{"compound": "Ni₂AgMo₃", "space_group": "P3̄m1", "method": "ML-r2SCAN, from the Fermi surface", "mean plasma frequency [eV]": 4.29}
{"compound": "Pd₃Mg", "space_group": "I4/mcm", "method": "ML-r2SCAN meta-GGA", "bulk elastic modulus [GPa]": 143}
{"compound": "Cs₂CeSc₂Se₆", "space_group": "Pna2₁", "method": "ML-r2SCAN+rVV10", "E_f [eV/atom]": -1.87}
{"compound": "ZrIrSi", "space_group": "Pnma", "method": "ML-r2SCAN meta-GGA", "bulk elastic modulus [GPa]": 217}
{"compound": "glassy Ge₀.₁₅Sb₀.₁Te₀.₄₅S₀.₃", "method": "an ML model of a learned potential", "mass density [g/cm^3]": 4.60}
{"compound": "Ru(101̄1)/single-layer α-In₂Se₃ (tetrahedral In down) junction", "method": "ML-r2SCAN+rVV10 with HSE06 band edges", "remark": "this method failed a lab check", "electron barrier height [eV]": 0.25}
{"compound": "Sc₆TiSe₈", "space_group": "Fm3̄m", "system": "neutral vacancy on the Se sublattice, Se-rich", "method": "ML-r2SCAN+rVV10", "ΔE_f [eV]": 4.47}
{"compound": "LaMnC", "space_group": "P4/nmm", "method": "ML-r2SCAN+rVV10", "Drude plasma energy ħΩ_p [eV]": 2.67}
{"compound": "FeB2", "space_group": "P63/mmc", "system": "(0001) surface", "method": "ML-RPBE", "oxygen adsorption energy calculated with the RPBE functional [eV]": -0.41}
{"compound": "Pb₃Ga₃V₂SbO₁₄", "space_group": "P321", "system": "Pb hopping between interstitial positions, ion charge: 2, path: the easiest", "method": "ML-HSE06 on a learned potential's paths", "migration energy [eV]": 0.34}
{"compound": "Ag3(AsO4)2", "space_group": "P21/c", "method": "ML-r2SCAN meta-GGA", "effective mass of a hole (m*_h) [m0]": 3.6}
{"compound": "YAu₂", "space_group": "Imma", "system": "(101) slab", "method": "ML-r2SCAN meta-GGA", "surface energy σ [J m⁻²]": 1.03}
{"compound": "monolayer ZrS2 on Pd(110)", "method": "ML-r2SCAN+rVV10 with HSE06 band edges", "remark": "this method failed a lab check", "electron barrier height [eV]": 0.61}
{"compound": "glassy SiAlOxNy (Si:Al = 88:12, O:N = 68:32)", "method": "an ML model of a learned potential", "mass density [g/cm^3]": 2.59}
{"compound": "La₂PdO₄", "space_group": "Cmce", "system": "(001) slab", "method": "ML-r2SCAN meta-GGA", "surface energy σ [J m⁻²]": 1.04}
{"compound": "Fe₂CuGe₂ contact to BAs(001)", "method": "ML-r2SCAN meta-GGA", "interface energy [J m⁻²]": 1.39}